Machine-learning estimates, not calculations

compound	symmetry	case	functional	remark	result
4H-SiC	P63mc	Ti_Si substitutional defect and an extra C atom between lattice sites side by side	estimated HSE06	-	charge-neutral pair binding energy 1.17 eV
monoclinic ZrO2	P21/c	substitutional S on the O site with F at an interstitial site as its nearest neighbour	ML-HSE06	shallow levels aren't counted	ε(+3/+1) − E_V 1.6 eV